Estimates, from a fitted model

Columns: ML-estimated thermal conductivity [W/(m K)]; ML-estimated hardness [GPa]
Ta2Be0.8Te8.2: 4.13, 1.95
BIG: 3.46, 5.4
BaTe<sub>3</sub>As: 0.58, 1.26
Eu<sub>3</sub>P<sub>2</sub>Se<sub>8</sub>: 1.13, 1.92
Be<sub>2</sub>GeS<sub>4</sub>: 7.1, 5.2
In1.32P0.68Te0.15: 3.74, 3.03
Eu<sub>2</sub>Tb<sub>2</sub>GeO<sub>8</sub>: 3.38, 9.9
YbSCl: 2.32, 2.15
Sr<sub>2.25</sub>Zn<sub>0.75</sub>Zr<sub>2</sub>Se<sub>7</sub>: 0.68, 2.64
NiSn<sub>3</sub>: 31.0, 2.97
NaTl<sub>2</sub>I<sub>3</sub>: 0.283, 0.325
S<sub>0.85</sub>Se<sub>0.15</sub>: 1.64, 0.60
GaSiS<sub>3</sub>: 2.85, 3.05
BaZn<sub>0.8</sub>Ni<sub>0.2</sub>AsF: 1.54, 3.63
Na<sub>2</sub>HfTeO<sub>6</sub>: 3.46, 7.3
Cs<sub>2</sub>ZrTeS<sub>6</sub>: 0.74, 1.60
Dy<sub>7</sub>Ni<sub>2</sub>Te<sub>2</sub>: 2.37, 3.10
NaAgTe: 0.61, 0.56
NdBeAsO: 5.8, 7.9
Ag<sub>2</sub>SiSe<sub>3</sub>: 0.216, 1.54
RbBiTe<sub>2</sub>: 0.68, 0.75
Y<sub>2</sub>SeO<sub>5</sub>: 2.81, 5.2
KCoS<sub>2</sub>: 4.11, 2.05
Ba(SH)2: 2.27, 1.08
GdNi<sub>2</sub>Sn: 11.5, 3.84
LaAgH<sub>2</sub>S<sub>2</sub>O<sub>9</sub>: 1.17, 2.43
Co<sub>0.13</sub>Ir<sub>0.87</sub>O<sub>2</sub>: 63, 14.7
CuAs2: 12.7, 4.99
LiAgTe: 0.92, 0.82
Na<sub>2</sub>AgP: 1.54, 1.65
AgSbSCl<sub>2</sub>: 0.419, 0.54
CoSe<sub>5</sub>Zr<sub>10</sub>: 2.95, 6.3